Neural-network predictions (not calculations):

When monoclinic Pa₃Rb₉SiAsSe₁₃ (space group C2, monoclinic) is calculated with ML-r2SCAN+rVV10, the conduction-band effective mass is 15.7 mₑ.